{"formula": "CuNiCr2O8", "sg": "R-3", "case": "(10-14) surface", "xc": "ML-r²SCAN+rVV10", "ionization potential (IP) [eV]": 7.5}
{"formula": "Sn", "sg": "Im-3m", "case": "dilute Pd solute", "xc": "ML-r2SCAN meta-GGA", "ΔH_sol (elemental solute reference) [eV]": -0.6}
{"formula": "Bi2CuTaO6", "sg": "No. 14", "case": "V_Ta, at the allowed chemical potentials that minimize its formation energy", "xc": "ML-r²SCAN with HSE06 band edges", "remark": "further charges may be stable", "E_form (EF at midgap) [eV]": -0.1}
{"formula": "Ti(Tc) alloy at 700 K", "xc": "ML-r2SCAN meta-GGA", "intergranular segregation free energy [eV]": -0.4}
{"formula": "MgZr2Fe", "sg": "No. 13", "xc": "ML-r²SCAN, quasi-harmonic to first order", "r2SCAN-calculated average linear thermal expansivity at room temperature [ppm/°C]": 11}
{"formula": "ScNbNi2Cu2", "sg": "I-42d", "xc": "ML-r2SCAN meta-GGA", "B0 [GPa]": 157}
{"formula": "Ag2In2SeS3", "sg": "No. 5", "case": "Br_Se", "xc": "ML-r²SCAN+rVV10 with HSE06 band edges", "remark": "further charges may be stable", "(+/0) level relative to the valence band maximum [eV]": 1.4}
{"formula": "silver antimony selenide (AgSbSe2)", "sg": "No. 62", "case": "Se_i", "xc": "ML-r²SCAN+rVV10 with HSE06 band edges", "remark": "further charges may be stable", "(+/0) level relative to the valence band maximum [eV]": 0.4}